Estimates, from a fitted model

ML-estimated atomic volume [Å³]
Gd$_{0.97}$Y$_{0.03}$PtMg | 21.5
DyNiH3TeO7 | 10.17
Zr12H2O25 | 11.41
Nb$_2$CrKS$_7$ | 22.0
Tc$_{0.6}$Cl$_{0.4}$ | 18.52
Tl$_2$SrS$_4$ | 26.1
Ni$_2$ZnGe | 12.00
Rb$_2$ZnC$_4$O$_4$N$_4$ | 16.61
Bi$_2$Cu$_2$Ti$_2$Sr$_2$O$_{11}$ | 12.59
CuTl$_2$Sr$_2$O$_6$ | 14.44
NaVH2Cl2O9 | 12.43
MoNbH$_3$O$_7$ | 12.13
Al$_2$Zn$_2$Ge$_4$O$_{13}$ | 11.54
Al(SO4)F | 10.98
CaRe2Si2 | 17.18
H$_5$Ti$_6$NS$_3$ | 10.74
AlI$_5$C$_3$SSeN | 31.0
K$_3$SbO$_4$ | 18.04
LuRb$_2$Ge$_4$O$_{10}$F | 15.56
NaGaBr4 | 32.1
Fe$_2$Tl$_3$Cl$_9$ | 26.1
SrRb$_3$B$_7$TeO$_{15}$ | 14.15
Nb2SiO7 | 13.02
BaH4Pb5N2O5 | 16.87
FeCaTeO$_5$ | 12.59
MgCdSbO$_4$F | 12.13
WO$_{2.1}$F$_{0.9}$ | 13.69
WBaSO$_5$F$_2$ | 14.68
BiTa$_2$K$_3$S$_{11}$ (Cc, monoclinic) | 25.7
AgCdPSe$_4$ | 24.8
Si$_{10}$H$_2$AgO$_8$Te$_4$ (P$\bar{1}$, triclinic) | 20.0
AlAs$_2$InNaO$_9$Rb | 13.82